Surrogate-model predictions

| formula | space group | case | method | association energy (isolated defects minus complex) for Si(Hf)⁰ + Kᵢ⁺¹ → (Si(Hf)–Kᵢ)⁺¹ [eV] |
|---|---|---|---|---|
| monoclinic HfO₂ | P2₁/c | Si(Hf)–Kᵢ complex | estimated DFT-HSE06 | 0.9 |